Rough figures, taken from calculations and perturbed at random.

In approximate r2SCAN, the diffusion barrier in the (1 0 0) plane (upper limit) associated with migration of the Zr_Hf–V_Hf pair in hafnium oxide (P2₁/c, No. 14, monoclinic, charge state -4) is about 3.12 eV.
The upper-bound estimate of the three-dimensional migration energy barrier obtained with approximate r2SCAN for interstitial Co diffusion in hafnium oxide (Pca2₁, No. 29, polar orthorhombic, charge state +3) (remark: At the highest saddle the closed shell isn't the lowest electronic state; If the spin changes on the way, to 4 unpaired electrons, the barrier in r2SCAN could be as low as 2.86 eV; If the spin changes on the way, to 4 unpaired electrons, the barrier in HSE06 could be as low as 2.84 eV; If the spin changes on the way, to 2 unpaired electrons, the barrier in r2SCAN in the smaller cell could be as low as 3.11 eV) is 4.92 eV.
The predicted upper-bound estimate of the three-dimensional migration energy barrier for interstitial N diffusion in ruthenium, using approximate r2SCAN, is about 0.6 eV.
The approximate r2SCAN value of the upper-bound estimate of the three-dimensional migration energy barrier for interstitial Fe diffusion in IGZO (P2/m, No. 10, ordered crystalline, charge state +2, unpaired electrons: 4) is about 3.45 eV.
Turning to interstitial H diffusion in alumina (C2/m, No. 12, θ-phase, charge state +1), the approximate r2SCAN diffusion barrier in the (2 0 -1) plane (upper limit) amounts to about 1.50 eV.
If you need the upper-bound estimate of the three-dimensional migration energy barrier for Cr migration by the interstitial mechanism in HfO2 (P21/c, monoclinic, charge +3, unpaired electrons: 3), approximate r2SCAN gives 3.4 eV.
Within approximate r2SCAN, the upper-bound estimate of the three-dimensional migration energy barrier for H migration by the interstitial mechanism in TiO2 (I41/amd, anatase, charge +1) comes to 1.13 eV.
In the case of interstitial Pt diffusion in ordered Hf₀.₅Zr₀.₅O₂ (Pc, No. 7, ordered ferroelectric, charge state 0), the upper-bound estimate of the three-dimensional migration energy barrier from approximate r2SCAN is about 2.16 eV.
